Estimated by a model fitted to DFT

With ML-predicted r²SCAN+rVV10, we obtain for the YSi$_2$(10$\bar{1}$0) [P6/mmm]/ZnGa$_2$Te$_4$(100) [I$\bar{4}$] interface (remark: this method failed a lab check: work of separation) a work of separation of 0.4 J/m². With ML-predicted r²SCAN+rVV10, we obtain for the AlPO$_4$(0001) [P3$_1$21]/AlGaN$_2$(100) [Pmc2$_1$] [wurtzite (11-20)] interface a work of separation of 1.69 J/m². Calculations on the LaTe(100) [Fm$\bar{3}$m]/SrPd$_5$(10$\bar{1}$0) [P6/mmm] interface with ML-predicted r²SCAN+rVV10 yield a work of separation of 2.72 J/m². Calculations on the Al(001)–rutile-type IrO$_2$(110) interface with ML-predicted r²SCAN+rVV10 (remark: this method has passed no lab check, and failed one on pairs that react) yield a work of separation of 3.86 J/m². Calculations on the Ti$_3$AlN(110) [Pm$\bar{3}$m]/TmAu(110) [Pm$\bar{3}$m] interface with ML-predicted r²SCAN+rVV10 yield a work of separation of 3.14 J/m². Calculations on the WSe$_2$(0001) [P6$_3$/mmc]/Cu$_2$HgGeS$_4$(103) [I$\bar{4}$2m] interface with ML-predicted r²SCAN+rVV10 yield a work of separation of 0.29 J/m². Calculations on Im-3m Nb(110) on P6222 TaGe2(0001) with ML-predicted r²SCAN+rVV10 yield a work of separation of 4.18 J/m². With ML-predicted r²SCAN+rVV10, we obtain for the CaHBr(001) [P4/nmm]/MgBr$_2$(0001) [P$\bar{3}$m1] interface a work of separation of 0.17 J/m². With ML-predicted r²SCAN+rVV10, we obtain for the Pb(111)–Ta-terminated TaN(10$\bar{1}$1) (tungsten carbide type) interface (remark: this method has passed no lab check, and failed one on pairs that react) a work of separation of 2.4 J/m². Calculations on the V$_2$AlC(0001) [P6$_3$/mmc]/Ru$_4$Si$_3$(010) [Pnma] interface with ML-predicted r²SCAN+rVV10 yield a work of separation of 5.24 J/m². Calculations on Fm-3m TbAs(100) on Pm-3m NbIr3(100) with ML-predicted r²SCAN+rVV10 yield a work of separation of 3.24 J/m². Calculations on the TiIr$_3$(100) [Pm$\bar{3}$m]/Al(100) [Fm$\bar{3}$m] interface with ML-predicted r²SCAN+rVV10 yield a work of separation of 6.61 J/m². With ML-predicted r²SCAN+rVV10, we obtain for Pm-3m SrHg(110) on Pm-3m ZrRu(111) a work of separation of 2.32 J/m². Calculations on the RuAl(110)–scheelite-type CaMoO$_4$(001) interface with ML-predicted r²SCAN+rVV10 (remark: this method failed a lab check: a work of adhesion's change between two substrates) yield a work of separation of 1.21 J/m². Calculations on the TaO$_2$(101) [P4$_2$/mnm]/Hf$_5$Te$_4$(110) [I4/m] interface with ML-predicted r²SCAN+rVV10 yield a work of separation of 1.26 J/m². With ML-predicted r²SCAN+rVV10, we obtain for the KSmS$_2$(10$\bar{1}$4) [R$\bar{3}$m]/Ba$_3$TiS$_5$(001) [I4/mcm] interface a work of separation of 0.58 J/m².